{"compound": "Th2Zn12N3", "space_group": "P-3m1", "method": "ML-PBEsol", "resistivity at 300 K [μΩ cm]": 24}
{"compound": "Cu(001) on SrF2(110) (fluorite structure)", "method": "ML-r2SCAN+rVV10", "remark": "this method failed a lab check", "work of separation [J/m²]": 0.5}
{"compound": "KLaSiO4 (2 0 1)", "space_group": "Pnma", "method": "ML-r2SCAN", "ionization potential [eV]": 5.0}
{"compound": "Er2CoSi3 (1 1 1)", "space_group": "Fmmm", "method": "ML-r2SCAN+rVV10", "work function [eV]": 4.0}
{"compound": "amorphous Ta67Si21Bi12 oxide", "method": "ML-r2SCAN+rVV10", "remark": "a learned potential made the glass", "Young's modulus [GPa]": 79}
{"compound": "amorphous Sc2Ti2O7 on GaAs", "method": "ML-r2SCAN with hybrid band edges", "remark": "a learned potential made the glass; this method failed a lab check", "electron barrier [eV]": 1.1}
{"compound": "Na3BP2", "space_group": "P21/c", "system": "silicon incorporated on the boron sublattice (Si_{B})", "method": "ML-r2SCAN with HSE06 band edges", "remark": "further charges may be stable", "transition level above valence band (0/-1) [eV]": 1.5}
{"compound": "YbMn2Si2", "space_group": "I4/mmm", "method": "ML-r2SCAN", "plasma frequency [eV]": 2.0}
{"compound": "P3121 GaPO4(0001) on R-3m RbLuSe2(10-14)", "method": "ML-r2SCAN+rVV10 with HSE06 band edges", "valence offset (film less substrate) [eV]": -3.4}
{"compound": "Li2Cu2NpS4", "space_group": "C2/m", "method": "ML-r2SCAN", "shear modulus [GPa]": 27}
{"compound": "Rb3Mg(NO3)I4", "space_group": "Pnma", "method": "ML-r2SCAN+rVV10", "hole mass [m_e]": 4}
{"compound": "Na2GeVCl6", "space_group": "C2/m", "method": "ML-r2SCAN+U+rVV10", "predicted band gap [eV]": 2.5}
{"compound": "a-Zn0.91Ga0.09O1.045", "method": "ML-r2SCAN+rVV10", "remark": "a learned potential made the glass", "density [g/cm³]": 5.5}
{"compound": "SbO2Cl", "space_group": "Cc", "method": "ML-r2SCAN", "electronic permittivity": 4.0}
{"compound": "Cs2U3HfO12 (11-20)", "space_group": "R-3m", "system": "from the bulk band edges", "method": "ML-HSE06", "ionization potential [eV]": 7.2}
{"compound": "a-Y0.18Te0.19S0.63", "method": "ML-r2SCAN+rVV10", "remark": "a learned potential made the glass", "Young's modulus [GPa]": 27}
{"compound": "Ag2MnTiTe3S", "space_group": "Cm", "system": "Ti vacancy, in the growth that favours it most", "method": "ML-r2SCAN+rVV10 with HSE06 band edges", "remark": "further charges may be stable", "formation energy with Fermi level in mid gap [eV]": 1.4}
{"compound": "amorphous Ge43Zn36La21 oxynitride with 14% N", "method": "ML-r2SCAN+rVV10", "remark": "a learned potential made the glass", "density [g/cm³]": 5.4}
{"compound": "Th2ZrSi9O24", "space_group": "P2/c", "method": "ML-r2SCAN, quasi-harmonic to first order", "mean linear thermal expansion at 300 K by r2SCAN [10⁻⁶/K]": 1}
{"compound": "Ima2 Sr2In2O5(100)/Cmce P(010) interface", "method": "ML-r2SCAN+rVV10 with HSE06 band edges", "valence offset (film less substrate) [eV]": -1.2}
{"compound": "Sn2Se3O", "space_group": "P-1", "method": "ML-r2SCAN+rVV10", "shear modulus [GPa]": 19}
{"compound": "AuGeAs", "space_group": "C2", "system": "germanium vacancy (V_{Ge}), in the growth that favours it most", "method": "ML-r2SCAN with HSE06 band edges", "remark": "further charges may be stable", "formation energy with Fermi level in mid gap [eV]": 1.9}
{"compound": "Cd(HF)(AsF6)2", "space_group": "P21/c", "system": "lithium incorporated on the cadmium sublattice (Li_{Cd})", "method": "ML-r2SCAN with HSE06 band edges", "remark": "further charges may be stable", "transition level above valence band (0/-1) [eV]": 2.7}
{"compound": "AgRh15As16", "space_group": "I-43m", "method": "ML-r2SCAN+rVV10", "formation energy [eV per atom]": -0.4}